At the ML-r²SCAN+rVV10 level, TaTe<sub>2</sub> (2L) (remark: this method failed a lab check) shows a work of adhesion (W<sub>ad</sub>) of 0.413 J/m².

According to ML-DFT (r2SCAN), VIrRh intermetallic (Imm2) has a bulk modulus B<sub>0</sub> of 292 GPa.

According to ML-hybrid DFT (HSE06), a (010)-oriented surface of AgCdGaS<sub>3</sub> (silver cadmium gallium sulfide) (Cm) (from the bulk band edges) has an ionization potential of 6.06 eV.

According to ML-DFT (r2SCAN), CaZnGe<sub>2</sub>O<sub>6</sub> (C2/c) (remark: without LO-TO splitting) has a highest-frequency Γ mode without LO–TO splitting of 849 1/cm.

At the ML-r²SCAN+rVV10 level, lithium metagermanate (Imm2) shows a shear modulus of 44.4 GPa.

At the ML-DFT (r2SCAN) level, ScZr/amorphous SiO<sub>2</sub> (remark: a learned potential made the glass) shows an unrelaxed W<sub>sep</sub> of 3.51 J/m².

At the ML-HSE06 + spin-orbit coupling level, the In<sub>0.4375</sub>Al<sub>0.375</sub>Ga<sub>0.1875</sub>P/ZnSe<sub>0.875</sub>S<sub>0.125</sub> heterojunction on GaAs(001) (remark: this method failed a lab check) shows a ΔE<sub>v</sub> (first layer relative to the second layer) of 0.28 eV.

According to ML-r²SCAN+rVV10, Pm-3m CsCl(100) on Cmcm La3TaO7(001) (remark: this method failed a lab check) has an ideal work of separation (W<sub>sep</sub>) of 0.67 J/m².